Calculated results with some random noise added

crystal, space group, system, functional, remark, result
wurtzite GaN, -, O replacing a N atom paired with substitutional Sc on the Ga sublattice, approximate HSE06, -, complex binding energy with E_F at the valence band's top 0.12 eV
monoclinic HfO2, -, N at an O site beside N at an O site, approximate HSE06, N_O–N_O(+6) may not be converged, +6/+4 charge-state transition energy above the VBM 0.62 eV
4H-SiC, P63mc, single P atom replacing C directly beside an extra C atom between lattice sites, approximate HSE06, P_C–C_i(0) is lower with its parts further apart, complex binding energy for total charge 0 0.64 eV
θ-Al2O3, -, Ta atom at an interstitial site in the +5 charge state, approximate r2SCAN, "r2SCAN's barrier changed by +0.77 eV from the smaller supercell to the larger, so it may not be converged in the cell's size; In r2SCAN a form with the displaced host atom further from the guest, or the host further rearranged, lies up to 0.3 eV below the lowest compact form; The r2SCAN search in 240 sites also met a path whose top is at only about 2.1 eV", migration barrier (along [0 1 0]) 2.07 eV